Estimated by a model fitted to DFT

Ta2C(01−11) (anti-CdI2 structure)/Ni(001) interface; surrogate r2SCAN+rVV10 (remark: this method has passed no lab check, and failed one on pairs that react); ideal work of separation (W_sep) 4.46 J/m2
Mo2GaC(0001) (P6_3/mmc) on TiRu(110) (Pm-3m); surrogate r2SCAN+rVV10; separation work 5.36 J/m2
WSi2(001) (I4/mmm) on Sc2O2S(0001) (P6_3/mmc); surrogate r2SCAN+rVV10 (remark: this method failed a lab check: work of separation); separation work 1.49 J/m2
Cu2WS4(001) (I-42m) on YScO3(100) (Pnma); surrogate r2SCAN+rVV10; separation work 0.35 J/m2
ZnO(10-10) (P6_3mc) on NbBO4(100) (I4_1/amd); surrogate r2SCAN+rVV10; separation work 0.98 J/m2
CaF2(110) (fluorite structure)/Li(110) interface; surrogate r2SCAN+rVV10 (remark: this method failed a lab check: a work of adhesion's change between two substrates); ideal work of separation (W_sep) 0.78 J/m2
LaCu2(0001) (P6/mmm) on CaCO3(0001) (R-3c); surrogate r2SCAN+rVV10 (remark: this method failed a lab check: work of separation); separation work 0.81 J/m2
LiZn(100) (Fd-3m) on ZrO2(111) (Fm-3m); surrogate r2SCAN+rVV10 (remark: this method failed a lab check: work of separation); separation work 0.95 J/m2
Fe3Si(100) (Fm-3m) on Au(110) (Fm-3m); surrogate r2SCAN+rVV10; separation work 3.83 J/m2
I4/mmm Pt2Si(101) on Fm-3m Al(111); surrogate r2SCAN+rVV10; separation work 2.92 J/m2
Ima2 Ba2In2O5(100) on I-4 ZnIn2Te4(100); surrogate r2SCAN+rVV10; separation work 1.32 J/m2
Sr3As4(110) (Fdd2) on ZnS(100) (F-43m); surrogate r2SCAN+rVV10; separation work 0.76 J/m2